# Properties predicted by machine learning for known or invented materials (not calculations)

Calculations on the PbFCl-type NdOCl(001)/orthorhombic AgCuS(100) heterojunction with ML-r2SCAN+rVV10 with HSE06 band edges (remark: 4f levels left out) yield a VBO (NdOCl relative to AgCuS) of -2.83 eV.

Calculations on the zircon-type TbVO4(100)/rhombohedral CuInO2(01-12) heterojunction with ML-r2SCAN+rVV10 with HSE06 band edges (remark: 4f levels left out) yield a VBO (TbVO4 relative to CuInO2) of -2.71 eV.

With ML-r2SCAN+rVV10 with HSE06 band edges, we obtain for R-3c InF3(01-12) on R-3 NiTiO3(0001) a VBO (InF3 relative to NiTiO3) of -3.87 eV.

Calculations on the tetragonal YPO4(110)/orthorhombic CaBr2(110) heterojunction, fit 2 with ML-r2SCAN+rVV10 with HSE06 band edges yield a VBO (YPO4 relative to CaBr2) of -1.45 eV.

Calculations on the tetragonal ZnF2(100)/PbFCl-type BaHBr(101) heterojunction with ML-r2SCAN+rVV10 with HSE06 band edges yield a VBO (ZnF2 relative to BaHBr) of -3.04 eV.

Calculations on the cubic Na2Se(111)/monoclinic As2Se3(010) heterojunction with ML-r2SCAN+rVV10 with HSE06 band edges yield a VBO (Na2Se relative to As2Se3) of 0.37 eV.

Calculations on F-43m AlAs(100) on Pm-3m BaSnO3(100) with ML-r2SCAN+rVV10 with HSE06 band edges yield a VBO (AlAs relative to BaSnO3) of 2.42 eV.

With ML-r2SCAN+rVV10 with HSE06 band edges, we obtain for the half-Heusler HoNiSb(100)/cubic BaO(100) heterojunction (remark: 4f levels left out) a VBO (HoNiSb relative to BaO) of 2.77 eV.

Calculations on the cubic NaBr(100)/hexagonal ZnS(10-10) [4H polytype] heterojunction with ML-r2SCAN+rVV10 with HSE06 band edges yield a VBO (NaBr relative to ZnS) of -1.13 eV.

Calculations on the orthorhombic ZrGeTe4(010)/rhombohedral RbLaO2(10-14) heterojunction, fit 2 with ML-r2SCAN+rVV10 with HSE06 band edges yield a VBO (ZrGeTe4 relative to RbLaO2) of 0.97 eV.

Calculations on the monoclinic ZnSiO3(110)/cubic PbS(100) heterojunction with ML-r2SCAN+rVV10 with HSE06 band edges yield a VBO (ZnSiO3 relative to PbS) of -3.61 eV.

Calculations on the cubic CdTe(100)/orthorhombic antiperovskite Sr3SiO(010) heterojunction with ML-r2SCAN+rVV10 with HSE06 band edges yield a VBO (CdTe relative to Sr3SiO) of -1.29 eV.